Machine-learning estimates, not calculations

With ML-predicted HSE06, we obtain for Fe on the Hf site next to substitutional Ge on the Zr sublattice in HfZrO4 in Pc (an ordered alloy) (remark: shallow levels aren't counted) a -2/-4 transition level relative to the CBM (downward) of 1.14 eV.
With estimated HSE06, we obtain for the +1 state of the As_O–V_O complex in θ-Al2O3 a rate-limiting migration barrier of 2.82 eV.
Calculations on the Na-on-Mg substitution with C substituting for Mg as its nearest neighbour in rock-salt MgO with surrogate HSE06 yield a reaction energy gain for C_Mg(+2) + Na_Mg(-1) → C_Mg–Na_Mg(+1) of 1.29 eV.
With ML-HSE06, we obtain for an Ag atom occupying a Si site next to Si at a C site in 4H-SiC (remark: shallow levels aren't counted) an energy of the +1/0 transition above the valence band top of 1.09 eV.
Calculations on K on Zr's site next to Sc on Zr's site in monoclinic ZrO2 in P21/c with ML-estimated HSE06 yield a complex binding energy, K_Zr(-3) + Sc_Zr(-1) → K_Zr–Sc_Zr(-4) of -0.35 eV.
Calculations on diffusing Ge interstitials, q = +2 in LaAlO3 in R-3c (rhombohedral) with ML-estimated r2SCAN yield an energy barrier for diffusion (excluding formation) of 1.39 eV.
With surrogate HSE06, we obtain for the Cl_O-Se_O pair in wurtzite ZnO in P63mc a binding energy evaluated at mid-gap of -0.04 eV.
Calculations on the S-on-O substitution and an interstitial O atom on neighbouring sites in InGaZnO4 in P2/m (an ordered alloy) with ML-estimated HSE06 yield a charge-conserving binding energy for S_O(+4) + O_i(0) → S_O–O_i(+4) of 1.51 eV.
With ML-estimated HSE06, we obtain for mobile interstitial Sc, q = +3 in CaF2 (fluorite-type) a rate-limiting migration barrier of 2.46 eV.
Calculations on C at a site normally held by Si in the first coordination shell of an extra N atom between lattice sites in alpha-quartz SiO2 with estimated HSE06 yield a pair binding energy at total charge +1 of 1.87 eV.
Calculations on the Nb_Hf-Li_i complex in monoclinic HfO2 in P21/c with surrogate HSE06 yield a binding energy of the pair in charge state -1 of 0.37 eV.
With ML-HSE06, we obtain for a complex of Na replacing a Mo atom and a Sn_Mo substitution in bulk 2H-MoS2 an energy lowering upon pairing, Na_Mo(-1) + Sn_Mo(-1) → Na_Mo–Sn_Mo(-2) of 0.53 eV.
With ML-predicted r2SCAN, we obtain for migration of interstitial Sb in TiO2 in P42/mnm (rutile, charge +1) an activation energy for migration of 1.14 eV.
With ML-estimated HSE06, we obtain for substitutional Fe on the Ge site and F at a site normally held by O on neighbouring sites in quartz-type GeO2 (remark: shallow levels aren't counted) a location of ε(+1/0) above the valence band edge of 2 eV.
With ML-HSE06, we obtain for S on O's site next to W on Ga's site in β-Ga2O3 (remark: shallow levels aren't counted) a position of the +3/+2 level above the VBM of 1.85 eV.
With surrogate HSE06, we obtain for As on Ge's site next to W on Ge's site in diamond-cubic Ge in Fd-3m a binding energy with the Fermi level at mid-gap of 0.25 eV.
With ML-estimated HSE06, we obtain for a single F atom replacing O adjacent to Be at an interstitial site in romarchite (SnO) (remark: shallow levels aren't counted) a position of the +3/+1 level above the VBM of 0.54 eV.
Calculations on migration of interstitial hydrogen in ZnTe in F-43m (zinc-blende, charge -1) with estimated r2SCAN yield a migration enthalpy of 0.86 eV.
Calculations on the nearest-neighbour configuration of Sr at a site normally held by Si and substitutional As on the Si site in zinc-blende SiGe (an ordered alloy) with estimated HSE06 yield an energy gain upon As_Si(+1) + Sr_Si(0) → As_Si–Sr_Si(+1) of 0.22 eV.
Calculations on a single C interstitial directly beside Cl at a site normally held by C in cubic diamond (C) with estimated HSE06 yield an association energy for Cl_C(0) + C_i(-1) → Cl_C–C_i(-1) of 6.47 eV.
Calculations on Te at a site normally held by S immediately neighbouring a single Sn atom replacing Zn in zinc-blende ZnS in F-43m with estimated HSE06 yield a neutral complex dissociation energy of 0.37 eV.
Calculations on the I_N-Y_Al complex in wurtzite AlN with estimated HSE06 yield a binding energy at E_F = the valence band's top of 0.14 eV.
With ML-HSE06, we obtain for the Cr_Si-Re_Si pair in diamond cubic Si in Fd-3m a reaction energy gain for Cr_Si(0) + Re_Si(+1) → Cr_Si–Re_Si(+1) of 0.78 eV.
Calculations on Ga replacing a N atom paired with an O atom occupying a N site in wurtzite GaN with ML-predicted HSE06 (remark: shallow levels aren't counted) yield an energy of the +2/+1 transition below the conduction band bottom of 1.91 eV.
Calculations on the 1NN complex of the Al_In substitutional defect with Zr on the In sublattice in CuAu-type InGaAs2 (an ordered alloy) with estimated HSE06 yield a binding energy (positive if they attract) (Al_In(0) + Zr_In(+1) → Al_In–Zr_In(+1)) of -0.06 eV.
Calculations on As_i in charge state +3 in ZrSiO4 in I41/amd (zircon-type) with estimated r2SCAN yield a migration barrier of 1.34 eV.
Calculations on Hf substituting for B paired with K in place of one B atom in cubic BN with ML-predicted HSE06 yield a binding energy (Fermi level at the valence band's top) of 0.37 eV.
With estimated r2SCAN, we obtain for Y on interstitial sites, q = +3 in CdTe in F-43m (zinc-blende) a migration barrier of 1.04 eV.
With estimated HSE06, we obtain for the Cl_O-N_O complex in hexagonal La2O3 in P-3m1 a stabilization energy of the pair in Cl_O(+1) + N_O(+2) → Cl_O–N_O(+3) of 0.17 eV.
Calculations on P-site F with an adjacent P vacancy in the +1 charge state in GaP in F-43m (zinc-blende) with ML-predicted r2SCAN yield an activation energy for migration of 2.62 eV.
With estimated HSE06, we obtain for the Hf_Be substitutional defect and the Ge_Be substitutional defect on neighbouring sites in wurtzite BeO (remark: shallow levels aren't counted) a transition level for -3/-4 relative to the VBM of 9.33 eV.
Calculations on interstitial W diffusion in AlAs in F-43m (zinc-blende, charge 0) with estimated r2SCAN yield an activation energy for migration of 1.67 eV.